Task: estimate the ML-r2SCAN+rVV10 result for C20H30Se [C2].
Answer: effective mass (holes) 11.3 m₀

Q: What does ML-r2SCAN+rVV10 give for C19H14IN [P-1]?
A: The effective mass (holes) is 7.2 m₀.

Q: What does ML-r2SCAN+rVV10 give for Sc14TiReBi14Br16Cl16 [P-1]?
A: The effective mass (holes) is 3.8 m₀.

Task: estimate the ML-r2SCAN+rVV10 result for KLiPuBr6 [P-31c].
Answer: effective mass (holes) 8.7 m₀

Q: What does ML-r2SCAN+rVV10 give for Rb2TiSe3 [P2_1/m]?
A: The effective mass (holes) is 1.17 m₀.

Task: estimate the ML-r2SCAN+U result for NiCoMoO4 [Imma].
Answer: effective mass (holes) 2.60 m₀

Q: What does ML-HSE06 with spin-orbit coupling where it matters, averaged at 300 K, over all directions give for C10H6OS2 [P2_12_12_1] (carriers: holes)?
A: The average hole effective mass (HSE06) is 5.7 m₀.

Task: estimate the ML-r2SCAN+rVV10 result for Cs3In3Bi3B12H23 [I4_1md].
Answer: effective mass (holes) 1.23 m₀

Task: estimate the ML-r2SCAN+rVV10 result for RbNaPtS2 [Imm2].
Answer: effective mass (holes) 1.43 m₀

Q: What does ML-DFT-r2SCAN give for Ni5(SO3)4Cl2 [P2_1/c]?
A: The effective mass (holes) is 8.5 m₀.

Q: What does ML-DFT-r2SCAN give for SrRhNpO6 [P-31c]?
A: The effective mass (holes) is 4.5 m₀.

Q: What does ML-r2SCAN+U give for ScAlO4 [I41/a]?
A: The effective mass (holes) is 2.78 m₀.

Task: estimate the ML-r2SCAN+U result for ZnMn3O(PO4)3 [P2_1/m].
Answer: effective mass (holes) 3.12 m₀

Q: What does ML-r2SCAN+U give for Ba2In6NiSn3O18 [P-3]?
A: The effective mass (holes) is 6.6 m₀.

Q: What does ML-r2SCAN+rVV10 give for Ba3Fe2O6 [I41/amd]?
A: The effective mass (holes) is 1.78 m₀.

Task: estimate the ML-DFT-r2SCAN result for CoGeS [P2_1].
Answer: effective mass (holes) 0.97 m₀

Task: estimate the ML-r2SCAN+U+rVV10 result for AgNiCrCl6 [C2].
Answer: effective mass (holes) 2.53 m₀

Task: estimate the ML-r2SCAN+U result for CuSc3O5 [C2/c].
Answer: effective mass (holes) 4.6 m₀

Q: What does ML-r2SCAN+rVV10 give for V8SiSn7P8O56 [P-1]?
A: The effective mass (holes) is 16.0 m₀.

Task: estimate the ML-r2SCAN+rVV10 result for Si16H12P3O4Re [P-1].
Answer: effective mass (holes) 3.8 m₀

Q: What does ML-DFT-r2SCAN give for BiZnNbO6 [P-421m]?
A: The effective mass (holes) is 2.87 m₀.

Q: What does ML-DFT-r2SCAN give for TlNiO2Br [P2_1/m]?
A: The effective mass (holes) is 2.03 m₀.

Q: What does ML-r2SCAN+rVV10 give for Rb3ScPu2S6 [C2/m]?
A: The effective mass (holes) is 10.9 m₀.

Q: What does ML-DFT-r2SCAN give for K8Hf2Zn3Au3F28 [P-1]?
A: The effective mass (holes) is 19.3 m₀.

Task: estimate the ML-DFT-r2SCAN result for HoSeF [Pnma].
Answer: effective mass (holes) 0.69 m₀

Q: What does ML-r2SCAN+rVV10 give for In8As3PI4O16 [P2]?
A: The effective mass (holes) is 3.5 m₀.

Task: estimate the ML-r2SCAN+rVV10 result for CsAsOBr4 [C2].
Answer: effective mass (holes) 2.24 m₀

Task: estimate the ML-r2SCAN+rVV10 result for Rb2KCsCl4 [Cmcm].
Answer: effective mass (holes) 5.8 m₀

Task: estimate the ML-r2SCAN+rVV10 result for Cd4MnSe5 [I-4].
Answer: effective mass (holes) 1.02 m₀

Task: estimate the ML-DFT-r2SCAN result for BaNbO2(AsO4) [C2/c].
Answer: effective mass (holes) 4.4 m₀

Task: estimate the ML-DFT-r2SCAN result for Ba6La2Al4O15 [Cc].
Answer: effective mass (holes) 10.7 m₀

Q: What does ML-r2SCAN+rVV10 give for Rb2NaGaSb2 [Ibam]?
A: The effective mass (holes) is 1.00 m₀.